Machine-learning estimates, not calculations

Q: What does ML-r²SCAN+rVV10 give for RbHoSe2(10-14) (R-3m)/CuGaS2(101) (I-42d)?
A: The work of separation is 0.6 J/m².

Task: estimate the ML-r²SCAN+rVV10 result for ZrSiSe(001) (P4/nmm)/HfMo2(100) (Fd-3m).
Answer: work of separation 2.5 J/m²

Task: estimate the ML-r²SCAN+rVV10 result for SbI3(01-12) (R-3)/AgCl(100) (Fm-3m).
Answer: work of separation 0.37 J/m²

Task: estimate the ML-r²SCAN+rVV10 result for Dy2O2Te(101) (I4/mmm)/ZnSiO3(110) (C2/c).
Answer: work of separation 1.12 J/m²

Task: estimate the ML-r²SCAN+rVV10 result for Fm-3m Pd(111) on I4/mmm Rb2HgO2(001) (remark: this method failed a lab check: work of separation).
Answer: work of separation 0.43 J/m²

Task: estimate the ML-r²SCAN+rVV10 result for Pd(110) (Fm-3m)/SrNiF6(11-20) (R-3m) (remark: this method failed a lab check: work of separation).
Answer: work of separation 1.53 J/m²

Task: estimate the ML-r²SCAN+rVV10 result for TbMg(100) (Pm-3m)/HfRu(100) (Pm-3m).
Answer: work of separation 3.85 J/m²

Q: What does ML-r²SCAN+rVV10 give for BaMoO3(110) (Pm-3m)/Hf5Ge3(10-10) (P63/mcm)?
A: The work of separation is 2.9 J/m².